Estimates from a network trained on simulations for real and hypothetical materials.

We ran ML-HSE on GeAs₂ (Pbam, No. 55) and found that its ε_∞ is 11.6.
We ran ML-r2SCAN+D3 on amorphous Ge16Ga57Te27 (remark: a learned potential made the glass) and found that its ΔE_form is -0.19 eV per atom.
When SrPt₂PdNb (P2/c, No. 13) is calculated with ML-r²SCAN, the resistivity ρ at 300 K is 44.0 μΩ-cm.
When LuPd(110) [Pm3̄m] deposited on Sb₂Te₃(0001) [R3̄m] is calculated with ML-r2SCAN+rVV10 (remark: this method failed a lab check), the interface separation energy is 1.37 J/m2.
When the interface of In₀.₃₇₅Ga₀.₆₂₅As with InP, coherently strained to (110)-oriented GaAs is calculated with ML-HSE06 with spin–orbit coupling (remark: this method failed a lab check), the barrier height for electrons going from In₀.₃₇₅Ga₀.₆₂₅As to InP is 0.15 eV.
We ran ML-r²SCAN on a neutral Cu vacancy in Cu21W11Se4Te40 (C2) (Cu-rich) and found that its defect formation energy is 0.79 eV.
We ran ML-r²SCAN on HoSnF₇ (P2₁, No. 4) and found that its heat of formation is -3.48 eV per atom.
We ran ML-HSE06 with spin–orbit coupling on the interface of In₀.₉₃₇₅Al₀.₀₆₂₅As with Al₀.₃₁₂₅Ga₀.₆₈₇₅As, coherently strained to (001)-oriented GaSb (remark: this method failed a lab check) and found that its barrier height for holes going from In₀.₉₃₇₅Al₀.₀₆₂₅As to Al₀.₃₁₂₅Ga₀.₆₈₇₅As is -0.19 eV.